| formula | symmetry | system | functional | remark | result |
|---|---|---|---|---|---|
| Sr3CuAg2Sn | Imm2, no. 44 | - | ML-DFT (r2SCAN) | - | predicted VBM–CBM gap 0.00 eV |
| amorphous S16Sb23Se27Te34 | - | - | ML-r2SCAN+rVV10 | a learned potential made the glass | formation energy E_f -0.04 eV atom⁻¹ |
| 3C-SiC–amorphous Ti0.6Nd0.4O1.1N0.47 interface | - | - | ML-r2SCAN with hybrid band edges | a learned potential made the glass; this method failed a lab check; 4f levels left out | conduction band offset (insulator relative to the semiconductor) 1.21 eV |
| ZnSe(001)–ZrGa2 interface | - | - | ML-DFT (r2SCAN) | - | interfacial energy 0.31 J/m² |
| MgNiSnO4 | Imma, no. 74 | - | ML-r2SCAN+U | without LO-TO splitting | highest phonon wavenumber at q = 0 (without LO–TO splitting) 666 cm^-1 |
| cubic LaMg(110) on ferroelectric orthorhombic HfO2(100), fit 2 | - | - | ML-r2SCAN+rVV10 with HSE06 band edges | this method failed a lab check | n-SBH 1.26 eV |
| Ba3MoOSe4 | Pnma | at 300 K | ML-r2SCAN+U | - | isotopically pure κph 0.90 W m-1 K-1 |
| ScCu2Ga on α-Ga2O3(0001) | - | - | ML-r2SCAN with HSE06 band edges | this method failed a lab check | n-SBH 0.04 eV |